Within an ML model of an optimally tuned hybrid with spin-orbit coupling, Sn(SO4)2 [P-3] is found to have a predicted bandgap of 7.3 eV.
Within ML-r2SCAN with HSE06's shift, non-crystalline Sc0.68Hf0.32O1.66 (remark: a learned potential made the glass; this method failed a lab check) is found to have a predicted optical gap E_opt from Tauc extrapolation of 5.4 eV.
A substitutional Pb impurity at the Bi site (Pb_Bi) in BGO (Bi4Ge3O12) was studied in ML-DD-RSH-CAM (remark: further charges may be stable), where its (0/1+) level relative to the valence band maximum equals 1.6 eV.
Within ML-HSE06 hybrid DFT, orthorhombic cesium tantalum niobium oxide (CsTaNb2O8) [Cmcm, No. 63] is found to have a predicted bandgap of 4.3 eV.
The (10-1) face of monoclinic copper manganese gallium sulfide (CuMnGaS3) [P2, No. 3] was studied in ML-r2SCAN meta-GGA, where its surface energy per unit area equals 0.5 J m-2.
triclinic PtS6Sb2 [P-1, No. 2] was studied in ML-r2SCAN meta-GGA, where its formation enthalpy equals -0.2 eV atom⁻¹.
Within ML-r2SCAN+rVV10, triclinic ordered SnPtSe1.6S2.4 [P-1, No. 2] is found to have a hole effective mass of 1.1 m₀.
the Na(110)–Nb2O5(100) (B-type pentoxide structure) interface was studied in ML-r2SCAN+rVV10 (remark: this method failed a lab check), where its work of separation (WoS) equals 1.3 J m-2.
Within ML-r2SCAN with HSE06 band edges, LaH2 on ZnO(10-10) (remark: this method failed a lab check) is found to have an Ec − EF at the interface of -0.3 eV.
Within ML-r2SCAN meta-GGA, the neutral Ag vacancy (V_Ag) in orthorhombic Ag2Hg2LiMg2S10Tl3 [C222, No. 21] (in the silver-rich limit) is found to have a formation energy E_f of 1.5 eV.
Li14BiSbSe4 [Immm] (at 300 K) was studied in ML-r2SCAN meta-GGA, where its lattice thermal conductivity without isotope scattering equals 2.2 W/m·K.
Within ML-HSE06 + SOC, the InAs/In0.3125Al0.5Ga0.1875As heterojunction on GaSb(001) (remark: this method failed a lab check) is found to have a valence-band edge of InAs above that of In0.3125Al0.5Ga0.1875As of 0.0 eV.
Within ML-r2SCAN meta-GGA, tetragonal ordered Ba1.75Sr0.25HoVO6 [P42mc, No. 105] is found to have a formation enthalpy of -3.3 eV atom⁻¹.
Within ML-r2SCAN+rVV10, V3Cd3O [Fd-3m] is found to have a predicted bandgap of 0.0 eV.
Within ML-r2SCAN+rVV10, rhombohedral Be3Cl30Ge3Na10Sn2Zn2 [R3, No. 146] is found to have a formation enthalpy of -1.6 eV atom⁻¹.
Within ML-r2SCAN+rVV10, orthorhombic cadmium bismuth aluminum telluride (Cd2BiAlTe5) [Cmc21, No. 36] is found to have an average electron effective mass of 0.3 m₀.